Machine-learning estimates, not calculations

When the W_Hf-Cu_i associate in o-HfO2 (Pca2_1, #29) is calculated with ML-hybrid DFT (HSE06), the association energy for (W_Hf-Cu_i) (q = -5) from W_Hf (q = -4) + Cu_i (q = -1) (> 0 is attractive) is 0.83 eV. When the V_Ga-P_i associate in Ga1 P1 is calculated with ML-estimated hybrid DFT (HSE06), the association energy for (V_Ga-P_i) (q = -1) from V_Ga (q = -2) + P_i (q = +1) (> 0 is attractive) is 2.72 eV. When a pair made of Ga on the Sb site and interstitial vanadium in Ga1 Sb1 is calculated with ML-estimated hybrid DFT (HSE06), the association energy for neutral pair from neutral constituents (> 0 is attractive) is 1.42 eV. When As on O's site next to S on O's site in bixbyite In2O3 (Ia-3) is calculated with ML-predicted hybrid DFT (HSE06), the association energy for (As_O-S_O) (q = +5) from As_O (q = +3) + S_O (q = +2) (> 0 is attractive) is -0.23 eV. We ran ML-predicted hybrid DFT (HSE06) on the complex formed by B-site Zn and an O interstitial defect in h-BN and found that its association energy for Fermi level in the middle of the gap (> 0 is attractive) is 0.59 eV. When Al on Ge's site next to Mg on Si's site in zinc-blende SiGe (F-43m) (an ordered alloy) is calculated with surrogate hybrid DFT (HSE06), the association energy for neutral pair from neutral constituents (> 0 is attractive) is 0.6 eV. We ran surrogate hybrid DFT (HSE06) on the Ge_C-Fe_i associate in cubic diamond (C) and found that its association energy for (Ge_C-Fe_i) (q = +1) from Ge_C (q = 0) + Fe_i (q = +1) (> 0 is attractive) is 0.05 eV. When the Ru_C-Si_i associate in 4H-SiC is calculated with estimated hybrid DFT (HSE06), the association energy for Fermi level in the middle of the gap (> 0 is attractive) is 1.3 eV. We ran estimated hybrid DFT (HSE06) on the I_O-C_i associate in theta-Al2O3 and found that its association energy for Fermi level at the valence band maximum (> 0 is attractive) is -1.59 eV. When the B_Ga-Si_Ga associate in β-Ga2O3 (C2/m, #12) is calculated with surrogate hybrid DFT (HSE06), the association energy for Fermi level at the host's own trapped hole's level (> 0 is attractive) is -0.13 eV. We ran surrogate hybrid DFT (HSE06) on the Fe_Si-Li_i associate in beta-Si3N4 and found that its association energy for neutral pair from neutral constituents (> 0 is attractive) is 4.97 eV. When the F_S-O_S associate in zinc-blende ZnS (F-43m, #216) is calculated with ML-estimated hybrid DFT (HSE06), the association energy for Fermi level at the conduction band minimum (> 0 is attractive) is 0.38 eV.